A fitted model's guesses for real and hypothetical materials (not calculations):

With ML-r²SCAN, we obtain for MoOsB2 in Pmc21 a predicted energy band gap of 0.00 eV. With ML-r²SCAN, we obtain for trigonal P1 S2 Sc3 in #164 a shear modulus μ of 67 GPa. With ML-r²SCAN, we obtain for monoclinic Am7 Cu4 Ge1 O53 Pa14 in #15 an enthalpy of formation of -3.27 eV/atom. With ML-r²SCAN, we obtain for a tetragonal Cu1 Na1 Te1(101) slab in #129 a surface energy γ of 0.27 J m⁻². Calculations on tetragonal Co2 Ge1 Y5 in #140 with ML-r²SCAN yield a predicted energy band gap of 0.00 eV. With ML-r²SCAN+rVV10, we obtain for monoclinic B11 H6 N1 O18 in #15 an electron band mass of 0.67 m0. Calculations on a monoclinic Ge1 Pt1 Sm1(20-1) slab in #8 with ML-r²SCAN yield a surface energy γ of 1.08 J m⁻². With ML-DD-RSH-CAM with spin-orbit coupling, we obtain for tetragonal Ag2 Al1 B1 Te4 in #82 a predicted energy band gap of 2.06 eV. With ML-r²SCAN with HSE06 band edges, we obtain for Al on the Mg site (Al_Mg) in orthorhombic F5 Ga1 Mg1 in #20 (remark: further charges may be stable) a (0/1+) charge transition level above the VBM of 7.00 eV. With ML-r²SCAN with HSE06 band edges, we obtain for the O self-interstitial (O_i) in monoclinic O7 Ti1 V2 in #12 (remark: further charges may be stable) a (1−/0) charge transition level above the VBM of 2.18 eV. Calculations on Hf–Al–O–N glass (27.4 at.% Hf, 7.7 at.% Al, 61.6 at.% O and 3.2 at.% N) with ML-r²SCAN+rVV10 (remark: a learned potential made the glass) yield a Young's modulus of elasticity of 156 GPa. With ML-r²SCAN+rVV10, we obtain for Co(0001) deposited on SrSnO3(001) (orthorhombic perovskite type) (remark: this method failed a lab check) an interface separation energy of 2.00 J m⁻². Calculations on the Al_Yb + Yb_Al antisite pair in cubic Al4 Yb3 in #230 (charge: 0) with ML-r²SCAN yield a total energy change on exchanging the positions of two nearby atoms of 2.32 eV. With ML-r²SCAN+rVV10 with HSE06 band edges, we obtain for 1L-ZrS2 contacted by TaN(110) (remark: this method failed a lab check) an n-type Schottky barrier of 0.40 eV. Calculations on CaGa2S4 in Cccm with ML-r²SCAN (remark: without LO-TO splitting) yield an ω_max(Γ) of 409 1/cm. Calculations on tetragonal Ba2 Ga3 In1 Mg4 in #115 with ML-r²SCAN yield a B0 of 38.0 GPa.